These calculated values have been blurred a little, so none is exact.

The approximate r2SCAN (VASP, relaxed) value of the ΦBn shift for the Si/amorphous Ti0.50Si0.50 interface (sample 7) with P in place of Si at site 2 of layer 2 (neighboring atoms: 1 Ti and 4 Si) is about -0.14 eV.
The ΦBn shift for the Sn-for-Si substitution at plane 4, site 1 (4-fold coordinated by Si) in a-Zr0.50Si0.50-on-Si contact sample 2, according to approximate r2SCAN (VASP, relaxed), is about 0.10 eV.
What does approximate r2SCAN (VASP, relaxed) give for the ΦBn shift of Ga for Ge in plane 1 (site 4, with 2 Ti, 1 Ge and 2 Si as neighbours) at a contact of amorphous Ti0.33(Si,Ge)0.67 on Si0.5Ge0.5, sample 4? about 0.2 eV.
For S for Si in the film (site 2, with 5 Ti and 3 Si as neighbours) at a contact of amorphous Ti0.50Si0.50 on Si, sample 1, the approximate r2SCAN (Ansatz, on VASP's structure, cells: 2) ΦBn shift is about -0.01 eV.
We report the approximate r2SCAN (VASP, relaxed) ΦBn shift for the B-for-Si substitution at plane 3, site 1 (4-fold coordinated by Si) in a-Zr0.50Si0.50-on-Si contact sample 1 as about 0.48 eV.
Next is the Si/amorphous Ti0.50Si0.50 interface (sample 17) with P in place of Si at site 4 of layer 2 (neighboring atoms: 3 Ti and 3 Si), where approximate r2SCAN (VASP, relaxed) puts the ΦBn shift at -0.19 eV.
